β-Al0.25In0.25Ga1.5O3/β-Al1.25Ga0.75O3 on β-In0.25Ga1.75O3(010) was studied in an ML model of a dielectric-dependent hybrid with spin–orbit coupling (remark: this method failed a lab check), where its valence band step from β-Al1.25Ga0.75O3 to β-Al0.25In0.25Ga1.5O3 equals 0.07 eV.

amorphous Fe77B15Co8 was studied in ML-r²SCAN (remark: a learned potential made the glass; the modulus is about 15% above a fully relaxed glass's), where its tensile modulus equals 165 GPa.

Ti with Pd in solid solution (400 K) was studied in ML-r²SCAN, where its Gibbs energy of GB segregation equals -0.33 eV.

Within ML-HSE, the (10-10) surface of K3Ta3O6(AlO3)2 (space group P-62m) (from the bulk band edges) is found to have a valence band maximum below the vacuum level of 7.89 eV.

the GaLa7Nb24O72(1-10) surface (space group #1) (from the bulk band edges) was studied in ML-r²SCAN, where its valence band maximum below the vacuum level equals 7.15 eV.

Within ML-r²SCAN, neutral Vac(Ge) in Fe4GeW (space group #74) (in the germanium-rich limit) is found to have an E_f of 1.94 eV.

Vac(Zn) in CaCd2Te4Zn (space group #82) was studied in ML-DD-RSH-CAM (remark: further charges may be stable), where its (0/-1) acceptor level above the valence band equals 0.87 eV.

monolayer PtSe2 on HfTe2 was studied in ML-r2SCAN+rVV10 with HSE06 band edges (remark: this method failed a lab check), where its electron barrier height equals 0.80 eV.

Within ML-r2SCAN with HSE06 band edges, MoB on GaN(0001) (remark: this method failed a lab check) is found to have an electron barrier height of 1.32 eV.

Within ML-r²SCAN, Au2Ga2SSe3 (space group #5) is found to have a hole effective mass mp* of 0.72 m₀.

B(Al) in Al7BN8 (space group #8) was studied in ML-HSE (remark: further charges may be stable), where its (+1/0) donor level above the valence band equals 0.81 eV.

Within ML-r2SCAN+rVV10 with HSE06 band edges, P4/mmm MnAl(001) on P42/mnm ZnF2(100) (remark: this method failed a lab check) is found to have an electron barrier height of 1.13 eV.

Within ML-r²SCAN, the Al6Cr5O12(13-1) surface (space group #10) is found to have a work function Φ of 3.72 eV.

Within an ML model of a dielectric-dependent hybrid with spin–orbit coupling, the PbZr0.5Ge0.5O3/SrSn0.5Ti0.5O3 interface, (001) orientation, at the in-plane lattice constant of LaAl0.75Ga0.25O3 (remark: this method failed a lab check) is found to have a valence band step from SrSn0.5Ti0.5O3 to PbZr0.5Ge0.5O3 of 1.32 eV.

Lu5O12Pt2 (space group #12) was studied in ML-r2SCAN+rVV10, where its predicted band gap equals 0.00 eV.

Within ML-r²SCAN, Hf15NbO32 (space group P1) is found to have a bulk modulus K of 215 GPa.

Within ML-r2SCAN with HSE06 band edges, Ca(i) in CaGe4O9 (space group #59) (in the growth limit that most favours this defect) (remark: further charges may be stable) is found to have a midgap formation energy of -0.63 eV.

Ti6TaIn (space group R-3m) was studied in ML-r²SCAN, where its plasma frequency equals 2.21 eV.

Within ML-HSE, Ca4HfAs4 (space group P-43n) is found to have a predicted band gap of 2.07 eV.

C7H16ClN3SSn (space group #2) was studied in ML-r2SCAN+rVV10, where its electron band mass equals 3.2 m₀.

Zn(Ga) in AgGaMg2S4 (space group #121) (in the growth limit that most favours this defect) was studied in ML-r2SCAN with HSE06 band edges (remark: further charges may be stable), where its midgap formation energy equals 0.34 eV.

Within ML-r²SCAN, amorphous HfO2 covered by Zr3Nb, interfacial oxygen 2 nm⁻² (remark: a learned potential made the glass) is found to have a rigid work of separation of 3.68 J/m2.

Ba2Sr3Zn18Ga2Cu2 (space group I-4) was studied in ML-r²SCAN, where its bulk modulus K equals 57 GPa.

Within ML-DD-RSH-CAM with spin-orbit coupling, RhS3Si (space group #148) is found to have a predicted band gap of 2.00 eV.

amorphous silicon-carbon-hydrogen (70 at.% Si, 9 at.% C and 21 at.% H, 1.875 g/cm3) was studied in ML-r2SCAN+rVV10 (remark: a learned potential made the glass), where its tensile modulus equals 71 GPa.

A single Ta ↔ O site swap in BaO2Si2Ta3 (space group #127) (charge: 0) was studied in ML-r²SCAN, where its close anti-site pair energy equals 5.92 eV.

Within ML-r²SCAN, the Cd2HfO4(110) surface (space group #12) is found to have a surface energy of 0.83 J/m2.

Within ML-r2SCAN+rVV10, Cl2GeI2Sr4 (space group #36) is found to have an electron band mass of 0.44 m₀.

Within ML-r²SCAN, the SiGe(110)–Ca2N interface is found to have an interfacial energy of 0.02 J/m2.

Within ML-r2SCAN+U, AlCr2O6Sc (space group #146) (remark: without LO-TO splitting) is found to have a highest Γ-point phonon frequency of 696 cm^-1.

Within ML-r2SCAN+rVV10, the Cu2HgSb2Se2Si(110) surface (space group #45) is found to have a surface energy of 0.50 J/m2.

Within an ML model of a dielectric-dependent hybrid with spin–orbit coupling, β-In0.25Ga1.75O3/β-Al0.75Ga1.25O3 on β-In0.25Ga1.75O3(010) (remark: this method failed a lab check) is found to have a conduction band step from β-In0.25Ga1.75O3 to β-Al0.75Ga1.25O3 of 0.91 eV.